Values estimated by a neural network for known or invented materials (not first-principles results)

[ML-r²SCAN] Y2FePt3Si4 [P-4m2]: mass density = 9.2 g/cc